Machine-learning estimates, not calculations

ML-HSE06 gives a vacancy of Ge next to a vacancy of Ge in rutile GeO2 (P42/mnm) a charge-conserving binding energy for v_Ge(-2) + v_Ge(-2) → v_Ge–v_Ge(-4) of 0.8 eV.
ML-HSE06 gives interstitial Li next to an O interstitial in monoclinic HfO2 (remark: shallow levels aren't counted) a transition level for +1/-1 relative to the VBM of 2.12 eV.
ML-predicted hybrid DFT (HSE06) predicts that a pair made of gallium on the aluminum site and a vanadium interstitial in theta-Al₂O₃ (remark: shallow levels aren't counted) has an acceptor ionization energy (0/-) of 6.08 eV.
ML-estimated HSE06 gives the Cl-on-O substitution directly beside Cl on the O sublattice in bixbyite Y2O3 a charge-neutral pair binding energy of 0.57 eV.